C12H20N14Ni in P-1 by ML-r2SCAN => first-moment Debye temperature 2153 K
Au8Pt3Al2MnMg6 in P-4m2 by ML-r2SCAN => ε_2 at 0.75 eV excluding the intraband (Drude) term 64
Sr2Ba4Sb3H3 in P-1 by ML-r2SCAN+rVV10 => phonon band centre 239 cm-1
Mo2YLiO8 in P-1 by ML-r2SCAN => α_e 17.7 Å³ per formula unit
Sr2PH in P4/nmm, at 300 K by ML-r2SCAN+rVV10 => median heat-carrier lifetime 12.2 ps
InMnTiBa4O9 in P1 by ML-r2SCAN+U => estimated minimum direct band gap 1.54 eV
NiCa2O6 in C2/m by ML-r2SCAN+U+rVV10 => phonon band centre 364 cm-1
P-3m1 Co2AlSi2(01-11) on Fm-3m Ag(111), fit 2 by ML-r2SCAN+rVV10 => ΔΦ (Co2AlSi2 relative to Ag) 0.21 eV
Ti2Mg2ZnO7 in Imm2, (110) facet by ML-r2SCAN => estimated surface gap 2.86 eV
Na2Nb4S11 in R-3c by ML-HSE06 => α_e 64.4 Å³ per formula unit
TaB2 (0001) on a ZrSe3 (101) substrate by ML-r2SCAN+rVV10 => interfacial dipole energy 0.03 eV
Ag2Ga6Mg10YLa2 in Cm by ML-r2SCAN => ε_2 at 0.75 eV excluding the intraband (Drude) term 49.4
Li4MnCl6F in I-4m2 by ML-r2SCAN+U => 44 component of the elastic stiffness tensor in Voigt notation 10.3 GPa
RuSi in P4/nmm by ML-r2SCAN => 33 component of the elastic stiffness tensor in Voigt notation 451 GPa
InRu5Mg4 in P4/mmm by ML-r2SCAN => DOS at E_F 0.83 per eV per atom
BaSr8Si12N8O24 in Pna21, at 300 K by ML-r2SCAN => ρc_v 2.03 MJ/(m³ K)